compound	symmetry	case	theory	remark	result
amorphous Sc70Si16Al14 oxide	-	-	ML-DFT-r2SCAN	a learned potential made the glass	estimated band gap including tail states 4.18 eV
monoclinic Gd1 Na1 O12 P4	No. 15	-	ML-r2SCAN and HSE06	-	electronic dielectric constant 2.51
monoclinic Ag2 Al1 Ga8	No. 12	Ga–Ag exchange defect, charge: 0	ML-DFT-r2SCAN	-	formation energy of a pair of neighbouring anti-site defects 0.11 eV
lithium niobate-structured LiTaO$_3$(11$\bar{2}$0) covered by Ti(0001)	-	-	ML-r2SCAN+rVV10 with HSE06 band edges	-	φ$_{Bn}$ 0.86 eV
monoclinic Nb$_6$C$_5$(110) contact on tetragonal TeO$_2$(110)	-	-	ML-r2SCAN+rVV10 with HSE06 band edges	this method failed a lab check	φ$_{Bn}$ 1.89 eV
W3Pt on amorphous Al2O3 with 7 O/nm² between them	-	-	ML-DFT-r2SCAN	a learned potential made the glass; this method failed a lab check	effective work function of the metal on the dielectric 5.24 eV
cubic Mg1 Ru1(110) surface	No. 221	-	an ML model of the study of adsorption in HSE06+D4 (starting from r2SCAN's structures)	-	ΔE$_{ads}$(CO) at the HSE06-D4 level -2.83 eV
In0.9375Ga0.0625As0.3125P0.6875/InP on In0.75Al0.25As0.1875P0.8125(001)	-	-	ML-HSE06 + spin-orbit coupling	this method failed a lab check	conduction band discontinuity ΔE$_c$ (positive if higher in the second layer) 0.15 eV
Ca11Si9As16	P1	interstitial Ca	ML-r2SCAN with HSE06 band edges	further charges may be stable	E(−/0) - E$_{VBM}$ 1.40 eV
sodalite-type Li$_4$Be$_3$(AsO$_4$)$_3$Cl(110) surface	-	-	an ML model of the study of adsorption in HSE06 (starting from r2SCAN's structures)	-	E$_{ad}$ of F using HSE06 1.26 eV
orthorhombic perovskite-structured LaScO$_3$(100) covered by Ru(0001)	-	-	ML-r2SCAN+rVV10	this method failed a lab check	ideal work of separation 1.68 J m⁻²
orthorhombic N2 O4 Sc5	No. 63	-	ML-r2SCAN+U	-	Drude plasma energy ħΩ_p 3.12 eV
CrB-structured YSi(010) covered by Pt(001)	-	-	ML-r2SCAN+rVV10	this method failed a lab check	ideal work of separation 4.30 J m⁻²
CuMg2BS4	Pmn21	-	ML-DD-RSH-CAM with spin-orbit coupling	-	estimated band-gap energy 4.54 eV
SnP	I4mm	(110) surface	an ML model of the study of adsorption in HSE06 (starting from r2SCAN's structures)	-	E$_{ad}$ of H using HSE06 -0.22 eV
InGaAs (In content 25%)/In$_{0.625}$Al$_{0.3125}$Ga$_{0.0625}$As heterojunction on InP(001)	-	-	ML-HSE06 + spin-orbit coupling	this method failed a lab check	conduction band discontinuity ΔE$_c$ (positive if higher in the second layer) 0.20 eV
cubic CdF$_2$(111)/cubic BeS(110) interface	-	-	ML-r2SCAN+rVV10 with HSE06 band edges	-	valence band discontinuity ΔE$_v$ (positive if higher in the film) -3.52 eV
amorphous Al61Sb29Mg10 oxynitride with 25% N	-	-	ML-DFT-r2SCAN	a learned potential made the glass	ΔE$_f$ -2.20 eV per atom
amorphous ZrO$_2$ with an AlCr overlayer	-	-	ML-DFT-r2SCAN	a learned potential made the glass; this method failed a lab check	effective work function of the metal on the dielectric 3.65 eV
CuSc2InS4	Cmcm	S vacancy, in the growth that favours it most	ML-r2SCAN+rVV10 with HSE06 band edges	further charges may be stable	defect formation enthalpy with the Fermi energy at midgap 2.27 eV
single-layer PtS$_2$/ZrSiS interface	-	-	ML-r2SCAN+rVV10	-	ideal work of separation (unrelaxed) 0.28 J m⁻²
monoclinic Cu1 Ta2 Te4	No. 6	-	ML-DFT-r2SCAN	-	estimated band-gap energy 0.00 eV
Zn0.625Cd0.375S/Zn0.875Mg0.125S0.5Se0.5 on Si(001)	-	-	ML-HSE06 + spin-orbit coupling	this method failed a lab check	valence band discontinuity ΔE$_v$ (positive if higher in the first layer) -0.28 eV
Na4Ti2Zn4CdO11	P1	-	ML-DFT-r2SCAN	-	effective mass of holes 3.9 m0